At the ML-r2SCAN+rVV10 with HSE06 band edges level, the Nb(110)/LiTaO3(10−10) (lithium niobate type) interface shows a φ_Bn of 0.8 eV.

At the ML-r²SCAN level, a-Al2O3–SiO2–SrO (37 mol% Al2O3, 38.4 mol% SiO2, 24.7 mol% SrO) (remark: a learned potential made the glass) shows an energy of formation (E_form) of -3.1 eV atom⁻¹.

According to ML-r2SCAN with hybrid band edges, an amorphous Ba0.7Al0.3O1.85/InP stack (remark: a learned potential made the glass; this method failed a lab check) has a ΔE_c (Ba0.7Al0.3O1.85 relative to InP) of 2.5 eV.

At the ML-r²SCAN level, the (010) surface of Ga3SiCN3 in Pm shows an ionization potential of 5.4 eV.

According to ML-r²SCAN, Ni3Ga on top of amorphous HfSiO4 (remark: a learned potential made the glass) has a rigid work of separation of 0.8 J/m².

At the ML-HSE level, monoclinic Tl3Ta2AsTe11 in P21/c shows a predicted E_gap of 0.9 eV.

According to ML-r2SCAN+rVV10 with HSE06 band edges, the Cu3Au(111)/NaF(001) (rock salt type) interface has a φ_Bn of 4.3 eV.

According to ML-r2SCAN+rVV10, the Ni(001)/LaInO3(001) (orthorhombic perovskite type) interface (remark: this method failed a lab check) has a work of separation of 2.1 J/m².

At the ML-r²SCAN level, a (212) slab of tetragonal NiLaAg2O4 in P4/mmm shows a specific surface energy of 0.7 J/m².

At the ML-r²SCAN level, the (100) surface of Pt2Ca3Sb in P21 shows a sulfur adsorption energy calculated with the r²SCAN functional of -2.3 eV.

According to ML-r2SCAN with HSE06 band edges, S on F's site in CdSnF6 in R-3 (remark: further charges may be stable) has a (0/+1) defect level above the top of the valence band of 3.2 eV.

At the ML-r²SCAN level, Hf5Zr10Ni2Pd3 in Cmme shows a plasma frequency of 2.5 eV.

According to ML-r2SCAN, quasi-harmonic to first order, LaSiC6 in P6/mmm has a r²SCAN orientation-averaged coefficient of linear thermal expansion at 300 K of 9 ×10⁻⁶ K⁻¹.

According to ML-RPBE, the (0001) surface of ZrCuSn in P63/mmc has a RPBE-calculated hydrogen adsorption energy ΔE_H* of -0.6 eV.

According to ML-r2SCAN+U, tetragonal CaSrCu2O4 in P4/mmm has a compression modulus of 130 GPa.

According to ML-r²SCAN, orthorhombic RbUTaO6 in Imma has an electron effective mass of 27 m_0.

At the ML-r²SCAN level, amorphous Fe82P15Ta3 alloy (remark: a learned potential made the glass; the modulus is about 15% above a fully relaxed glass's) shows a Young's modulus of 148 GPa.

At the ML-r2SCAN+U level, cubic Ge31NiO32 in Pm-3m (calculated at 300 K) shows an isotopically pure lattice thermal conductivity of 6 W m⁻¹ K⁻¹.

At the ML-r2SCAN+U level, monoclinic AgCoF3 in C2/m shows a predicted E_gap of 1.7 eV.

At the ML-HSE level, monoclinic Li2Sc(OH)6·2H2O in P21/c shows a high-frequency dielectric constant of 2.4.

According to ML-r²SCAN, Co2MnS4 in Fd-3m has a r2SCAN electronic dielectric constant of 12.

According to ML-r2SCAN+rVV10 with HSE06 band edges, the Ru(0001)/Sr2TiO4(001) (K2NiF4 type) interface has a φ_Bn of 0.8 eV.

According to ML-r²SCAN, the Sc_Fe–Fe_Sc double antisite in orthorhombic FeSc6 in Cmcm (charge: 0) has a formation energy of a pair of neighbouring anti-site defects of 1.5 eV.

At the ML-r²SCAN level, orthorhombic NbIr4Al2B in Amm2 shows a compression modulus of 261 GPa.

According to ML-r2SCAN+rVV10 on a learned potential's paths, B migration by the vacancy mechanism in ReSiB3As4 in P3m1 (charge: 2, path: the easiest) has a diffusion barrier of 2.9 eV.

According to ML-r2SCAN+rVV10, a rhombohedral Ti2O3(0001)/monoclinic Cu2GeSe3(010) junction (remark: this method failed a lab check) has a work of separation of 1.8 J/m².

According to ML-r2SCAN+rVV10, triclinic N12H26S2 in P-1 has a m_h of 10 m_0.

At the ML-HSE level, a (210) slab of monoclinic KSrNbO4 in C2 (from the bulk band edges) shows an ionization potential of 6.6 eV.

At the ML-r²SCAN level, a-P2O5–La2O3–TiO2 (64.5 mol% P2O5, 22.4 mol% La2O3, 13.1 mol% TiO2) (remark: a learned potential made the glass) shows an ε_s of 9.

At the ML-r²SCAN level, a dilute Pt solute in In in P63/mmc shows a heat of solution ΔH_sol from the pure element of -0.5 eV.

At the ML-HSE06 + SOC level, the interface of AlAsP (25% P) with Hg0.0625Mg0.9375S0.9375Te0.0625, pseudomorphic on Al0.8125Ga0.1875As(001) (remark: this method failed a lab check) shows an electron barrier from AlAs0.75P0.25 into Hg0.0625Mg0.9375S0.9375Te0.0625 of 0.0 eV.

According to ML-r2SCAN+rVV10, the Te_Hf–Hf_Te double antisite in orthorhombic HfTe5 in Cmcm (charge: 0) has a formation energy of a pair of neighbouring anti-site defects of 2.5 eV.